Surrogate-model predictions

ML-predicted HSE06 gives fluorine at an interstitial site neighboring substitutional silicon on the hafnium site in polar orthorhombic HfO2 in Pca2_1, no. 29 a binding energy Eb (Si_Hf⁰ + F_i⁻ -> (Si_Hf–F_i)⁻, > 0 is attractive) of 0.8 eV.